CuTeCl5 [C2]
functional: ML-r2SCAN+U+rVV10
electron effective mass m*: 1.43 m_e

C9H12N4S2 [Fdd2]
functional: ML-r2SCAN+rVV10
electron effective mass m*: 5.1 m_e

Sr8Ga2Cu7B7S32 [I-4]
functional: ML-r2SCAN
electron effective mass m*: 4.4 m_e

AgScSnS3 [Pnma]
functional: ML-r2SCAN
electron effective mass m*: 0.81 m_e

NiN2O2F4 [C2/m]
functional: ML-r2SCAN+rVV10
electron effective mass m*: 4.5 m_e

CaTeO4 [P2_1/c]
functional: ML-r2SCAN
electron effective mass m*: 0.53 m_e

Sn7H4N2S2 [P2_12_12_1]
functional: ML-r2SCAN+rVV10
electron effective mass m*: 0.57 m_e

C8H7SmO9 [P6_3/m]
functional: ML-r2SCAN+rVV10
electron effective mass m*: 4.6 m_e